Rough figures, taken from calculations and perturbed at random

Q: What does approximate HSE06 hybrid DFT give for interstitial O next to interstitial O in cubic Y2O3 (Ia-3)?
A: The (0/2-) CTL above the VBM is 2.12 eV.

Q: What does approximate HSE06 hybrid DFT give for the vacancy–Be complex (v_In–Be_In) in indium(III) phosphide (remark: Be_In–v_In(0) can rearrange into a lower defect; the host may rearrange around Be_In–v_In(0); Be_In–v_In can rearrange into a lower defect)?
A: The (0/3-) CTL above the VBM is 1.04 eV.

Task: estimate the approximate HSE06 hybrid DFT result for the N–Al complex (N_O–Al_Zn) in IGZO (P2/m) (ordered arrangement of the alloy atoms).
Answer: (1+/0) CTL above the VBM 1.45 eV

Q: What does approximate HSE06 hybrid DFT give for C substituting for O (C_O) in monoclinic gallia?
A: The (4+/0) CTL above the VBM is 2 eV.